Estimated by a model fitted to DFT

- Fm-3m Mg2Ge(110) on P21/m HfSe3(101): surrogate r²SCAN+rVV10 work of separation 1.2 J m⁻²
- TmTl(111) [Pm-3m] deposited on AlInN2(100) [Pmc21] [wurtzite (11-20)]: surrogate r²SCAN+rVV10 (remark: this method failed a lab check: work of separation) work of separation 2.5 J m⁻²
- LaMg3(100) [Fm-3m] deposited on RuP2(101) [Pnnm]: surrogate r²SCAN+rVV10 (remark: this method failed a lab check: work of separation) work of separation 2.7 J m⁻²
- P63/mmc NbSe2(0001) on Pm-3m RbMnF3(100): surrogate r²SCAN+rVV10 (remark: this method failed a lab check: work of separation) work of separation 0.4 J m⁻²
- P6/mmm YbSi2(10-11) on C2/m TaTe2(20-1): surrogate r²SCAN+rVV10 work of separation 0.7 J m⁻²
- Ta3AlC2(0001) [P63/mmc] deposited on ZrTe2(0001) [P-3m1]: surrogate r²SCAN+rVV10 work of separation 1.7 J m⁻²
- SmRh(110) [Pm-3m] deposited on Ag2BaGeS4(001) [I-42m]: surrogate r²SCAN+rVV10 (remark: this method failed a lab check: work of separation) work of separation 1.6 J m⁻²
- Nb3B4(001) [Immm] deposited on Na3OCl(100) [Pm-3m]: surrogate r²SCAN+rVV10 (remark: this method failed a lab check: work of separation) work of separation 2.1 J m⁻²
- Ca4Al6O13(100) [I-43m] deposited on AgInTe2(001) [I-42d]: surrogate r²SCAN+rVV10 work of separation 0.6 J m⁻²
- Pd7Se4(010) [P21212] deposited on ZrO2(100) [P42/nmc]: surrogate r²SCAN+rVV10 (remark: this method failed a lab check: work of separation) work of separation 1.3 J m⁻²
- Fm-3m PtSn2(110) on P42/mnm RuO2(100): surrogate r²SCAN+rVV10 work of separation 1.2 J m⁻²
- Fm-3m Ca(100) on P4/nmm Bi2OS2(001): surrogate r²SCAN+rVV10 (remark: this method failed a lab check: work of separation) work of separation 3.5 J m⁻²
- CuBr(111)A [F-43m] deposited on AgScSe2(0001) [P-3m1]: surrogate r²SCAN+rVV10 work of separation 0.7 J m⁻²
- Fm-3m HfC(100) on Fd-3m NdPt2(111): surrogate r²SCAN+rVV10 work of separation 2.5 J m⁻²
- Mo2C(111) [Pbcn] deposited on TaP(101) [I41md]: surrogate r²SCAN+rVV10 work of separation 3.8 J m⁻²
- TiRu(100) [Pm-3m] deposited on InSiTe3(0001) [P-31m]: surrogate r²SCAN+rVV10 (remark: this method failed a lab check: work of separation) work of separation 2.2 J m⁻²
- RbTmS2(0001) [R-3m] deposited on ScAl3C3(0001) [P63/mmc]: surrogate r²SCAN+rVV10 work of separation 0.4 J m⁻²
- ZrRh3(111) [Pm-3m] deposited on Sc2C(10-10) [P-3m1]: surrogate r²SCAN+rVV10 work of separation 3 J m⁻²
- Mg2PN3(100) [Cmc21] deposited on Ba2MgWO6(100) [Fm-3m]: surrogate r²SCAN+rVV10 work of separation 1.4 J m⁻²
- Pmmn Ag3Sn(100) on Pbcn Mo2C(101): surrogate r²SCAN+rVV10 work of separation 2.6 J m⁻²
- Pm-3m YAg(111) on Fm-3m MgS(100): surrogate r²SCAN+rVV10 (remark: this method failed a lab check: work of separation) work of separation 1 J m⁻²
- NiB(010) [Cmcm] deposited on RuGa2(111) [Fddd]: surrogate r²SCAN+rVV10 (remark: this method failed a lab check: work of separation) work of separation 2.5 J m⁻²
- V3Sn(100) [Pm-3n] deposited on Co2B(110) [I4/mcm]: surrogate r²SCAN+rVV10 work of separation 5 J m⁻²
- Ta2Ni(110) [I4/mcm] deposited on Mg2PN3(100) [Cmc21]: surrogate r²SCAN+rVV10 (remark: this method failed a lab check: work of separation) work of separation 2.2 J m⁻²